A fitted model's guesses for possibly hypothetical materials (not calculations).

We ran ML-DFT-r2SCAN on NiRu4 (C2/m) and found that its C66 is 182 GPa.

We ran ML-DFT-r2SCAN on AuPt3Sb4Y2 (Ama2) and found that its C66 is 26 GPa.

We ran ML-DFT-r2SCAN on BaBeRuCu2 (I-4m2) and found that its C66 is 37 GPa.

When BaBiLaO6Pt (P-1) is calculated with ML-DFT-r2SCAN, the C66 is 53 GPa.

We ran ML-r2SCAN+rVV10 and r2SCAN on AgInSTe (I212121) and found that its C66 is 21 GPa.

We ran ML-DFT-r2SCAN on AlBa5Mg (P4/mmm) and found that its C66 is 9 GPa.

When Ca8Ge3Pd24Si (Pmm2) is calculated with ML-DFT-r2SCAN, the C66 is 40 GPa.

We ran ML-DFT-r2SCAN on AlIr2Ni2Ti2Zn (P-4m2) and found that its C66 is 29 GPa.

We ran ML-DFT-r2SCAN on CaLaYSc4S7 (Pmm2) and found that its C66 is 60 GPa.

When La2NiP4Zn (I-42d) is calculated with ML-DFT-r2SCAN, the C66 is 51 GPa.

When Ra2PdF8 (P-1) is calculated with ML-DFT-r2SCAN, the C66 is 20 GPa.

When CrO10TiV2 (P-4m2) is calculated with ML-r2SCAN+rVV10, the C66 is 68 GPa.

We ran ML-DFT-r2SCAN on Al3LaZr2 (Imma) and found that its C66 is 67 GPa.

We ran ML-DFT-r2SCAN on P2Ru5 (Cmcm) and found that its C66 is 123 GPa.

We ran ML-r2SCAN+rVV10 on Cd8Fe4In3SbSe20 (P212121) and found that its C66 is 17 GPa.

We ran ML-DFT-r2SCAN on CaCoGe2 (Cmcm) and found that its C66 is 37 GPa.

We ran ML-DFT-r2SCAN on In2Ni4Sr (I4/mcm) and found that its C66 is 32 GPa.

When AuNi2Sc5 (I4/mcm) is calculated with ML-DFT-r2SCAN, the C66 is 17 GPa.

When Co2NiTi5 (I4/mmm) is calculated with ML-DFT-r2SCAN, the C66 is 62 GPa.

We ran ML-DFT-r2SCAN on Ba2SrCa7 (Cmmm) and found that its C66 is 10 GPa.

We ran ML-DFT-r2SCAN on CeSc4 (I4/mmm) and found that its C66 is 23 GPa.

We ran ML-DFT-r2SCAN on In2MgPt (Cmcm) and found that its C66 is 25 GPa.

We ran ML-DFT-r2SCAN on Al4MgO7 (C2/c) and found that its C66 is 54 GPa.

We ran ML-DFT-r2SCAN on AuCaGe (Pnma) and found that its C66 is 32 GPa.

When CuRuSb (P-1) is calculated with ML-DFT-r2SCAN, the C66 is 65 GPa.

We ran ML-r2SCAN+U on BaF4Mn (I4/mcm) and found that its C66 is 20 GPa.

We ran ML-DFT-r2SCAN on BeH2O8S2 (P21/c) and found that its C66 is 19 GPa.

When Zr8Pt3In (P4/mmm) is calculated with ML-DFT-r2SCAN, the C66 is 50 GPa.

We ran ML-DFT-r2SCAN on GaIrRhZn (F-43m) and found that its C66 is 120 GPa.

We ran ML-DFT-r2SCAN on Fe2Pt7Ru2Ta3 (P4/mmm) and found that its C66 is 163 GPa.

We ran ML-DFT-r2SCAN on HfCo2SiB (I4mm) and found that its C66 is 195 GPa.

We ran ML-DFT-r2SCAN on AsB2Mo5 (I4/mcm) and found that its C66 is 126 GPa.